These calculated values have been blurred a little, so none is exact

monoclinic hafnium dioxide, Al-on-Hf substitution next to a Nb-on-Hf substitution; approximate HSE06; binding energy (positive if bound) for (Al_Hf–Nb_Hf)[2−] formed from Al_Hf[1−] + Nb_Hf[1−]: -0.12 eV
ZrO2 [P42/nmc], B migration by the interstitial mechanism, tetragonal, charge +3; approximate HSE06 (remark: With this defect the whole of the smaller supercell can distort from the tetragonal structure, and fall in r2SCAN by 0.2 eV); (0 0 1) in-plane migration barrier: 0.87 eV
wurtzite AlN [P63mc], Ga on Al's site next to Li on Al's site; approximate HSE06; binding energy (positive if bound) for p-type limit, E_F = E_v: 0.17 eV
wurtzite gallium(III) nitride, Li-on-Ga substitution next to a Mg-on-Ga substitution; approximate HSE06 (remark: the host may rearrange around Li_Ga–Mg_Ga(+1)); binding energy (positive if bound) for (Li_Ga–Mg_Ga)[1+] formed from Li_Ga[1+] + Mg_Ga[0]: 0.47 eV
cubic gallium(III) arsenide, Be-on-Ga substitution next to a Cu-on-Ga substitution; approximate HSE06; binding energy (positive if bound) for (Be_Ga–Cu_Ga)[1−] formed from Be_Ga[1−] + Cu_Ga[0]: 0.05 eV
wurtzite zinc(II) oxide [P63mc], In-on-Zn substitution next to a N-on-O substitution; approximate HSE06; binding energy (positive if bound) for (In_Zn–N_O)[1+] formed from In_Zn[1+] + N_O[0]: 0.26 eV
c-silicon, substitutional Pt next to substitutional Te; approximate HSE06 (remark: at or just beyond a band edge in HSE06); (0/1−) thermodynamic transition level above the valence band edge: 1.54 eV
BN [P63/mmc], Ru migration by the interstitial mechanism, hexagonal, charge +1, unpaired electrons: 1; approximate HSE06 (remark: If the spin changes on the way, to 3 unpaired electrons, the barrier in r2SCAN could be as low as 1.15 eV; If the spin changes on the way, to 3 unpaired electrons, the barrier in HSE06 could be as low as 1.23 eV); (0 0 1) in-plane migration barrier: 1.44 eV
zircon (ZrSiO4), P-on-Si substitution next to an Y-on-Zr substitution; approximate HSE06; (0/2−) thermodynamic transition level above the valence band edge: 6.28 eV
4H-silicon carbide, Mg-on-Si substitution next to a Sc-on-Si substitution; approximate HSE06; binding energy (positive if bound) for (Mg_Si–Sc_Si)[1−] formed from Mg_Si[0] + Sc_Si[1−]: 0.14 eV
β-Ga2O3 [C2/m], F on O's site next to Si on Ga's site; approximate HSE06 (remark: F_O–Si_Ga(0) has rearranged away from the named sites; at or just beyond a band edge in HSE06); (2+/0) thermodynamic transition level below the conduction band edge: 0.36 eV
ordered Hf0.5Zr0.5O2 [Pc], Sr-on-Hf substitution next to a Ta-on-Hf substitution, atomically ordered alloy; approximate HSE06; binding energy (positive if bound) for (Sr_Hf–Ta_Hf)[1−] formed from Sr_Hf[2−] + Ta_Hf[1+]: 0.22 eV
alpha-quartz SiO2 [P3221], C on Si's site next to P on Si's site; approximate HSE06 (remark: the host may rearrange around C_Si–P_Si(-1); some electrons of C_Si(-2) may be the host's own; the host may rearrange around C_Si(-2)); binding energy (positive if bound) for n-type limit, E_F = E_c: 1.07 eV
HfSiO4 (hafnium orthosilicate) [I41/amd], B-on-Si substitution next to an Y-on-Hf substitution; approximate HSE06; binding energy (positive if bound) for (B_Si–Y_Hf)[0] formed from B_Si[1+] + Y_Hf[1−]: 1.28 eV
alpha-quartz GeO2 [P3121], Hf on Ge's site next to Y on Ge's site; approximate HSE06 (remark: Hf_Ge–Y_Ge(0) is lower with its parts further apart; Y_Ge can rearrange into a lower defect); binding energy (positive if bound) for neutral defects: 0.16 eV
rock-salt magnesia, N-on-O substitution next to a Ti-on-Mg substitution; approximate HSE06; binding energy (positive if bound) for (N_O–Ti_Mg)[1−] formed from N_O[1−] + Ti_Mg[0]: 0.13 eV
bixbyite indium sesquioxide, Ge-on-In substitution next to a H interstitial; approximate HSE06; binding energy (positive if bound) for (Ge_In–H_i)[2+] formed from Ge_In[1+] + H_i[1+]: 0.19 eV
A-type lanthanum(III) oxide, Ge-on-La substitution next to a native O interstitial; approximate HSE06 (remark: the host may rearrange around Ge_La–O_i(-3)); (1−/3−) thermodynamic transition level above the valence band edge: 3.57 eV
Al2O3 (aluminium oxide) [R-3c], migration of the Cu interstitial, corundum, q = +2, unpaired electrons: 1; approximate r2SCAN; migration energy (E_m) for three-dimensional transport: 2.25 eV
zinc-blende InP [F-43m], O on P's site next to a vacancy of P; approximate HSE06 (remark: the host may rearrange around O_P–v_P(0)); binding energy (positive if bound) for neutral defects: 1.11 eV
InGaZnO4 [P2/m], F on O's site next to W on In's site, an ordered alloy; approximate HSE06; binding energy (positive if bound) for (F_O–W_In)[3+] formed from F_O[1+] + W_In[2+]: -0.87 eV
2H-tungsten diselenide, N-on-Se substitution next to the Se vacancy; approximate HSE06; binding energy (positive if bound) for (N_Se–V_Se)[1−] formed from N_Se[1−] + V_Se[0]: -0.11 eV
fluorite calcium fluoride, Na-on-Ca substitution next to the F vacancy; approximate HSE06; binding energy (positive if bound) for (Na_Ca–V_F)[1−] formed from Na_Ca[1−] + V_F[0]: -0.1 eV
beta-Si3N4 [P63/m], C on Si's site next to C on Si's site; approximate HSE06 (remark: C_Si–C_Si(-4) may not be converged); (2−/4−) thermodynamic transition level below the conduction band edge: 0.94 eV
ZnSe (zinc(II) selenide) [F-43m], migration of the Mn interstitial, zinc-blende, q = +2, unpaired electrons: 5; approximate r2SCAN; migration energy (E_m) for three-dimensional transport: 1.1 eV
W (tungsten) [Im-3m], Si–vacancy pair moving on the W sublattice, bcc; approximate r2SCAN; migration energy (E_m) for three-dimensional transport: 2.31 eV
diamond (carbon), substitutional Al next to substitutional Ge; approximate HSE06; (1+/0) thermodynamic transition level above the valence band edge: 2.61 eV
zinc-blende Si0.5Ge0.5 [F-43m], B-on-Ge substitution next to the Si vacancy, atomically ordered alloy; approximate HSE06; binding energy (positive if bound) for (B_Ge–V_Si)[0] formed from B_Ge[1−] + V_Si[1+]: 0.17 eV
BAs (boron arsenide) [F-43m], migration of the vanadium interstitial, zinc-blende, q = +1, unpaired electrons: 2; approximate r2SCAN; migration energy (E_m) for three-dimensional transport: 2.22 eV
zinc-blende aluminum arsenide [F-43m], C-on-As substitution next to the As vacancy; approximate HSE06; (0/2−) thermodynamic transition level above the valence band edge: 2.37 eV
cubic yttrium(III) oxide [Ia-3], oxygen–yttrium divacancy; approximate HSE06 (remark: the host may rearrange around v_O–v_Y(+3); the host may rearrange around v_O–v_Y(+2)); (3+/2+) thermodynamic transition level below the conduction band edge: 5.03 eV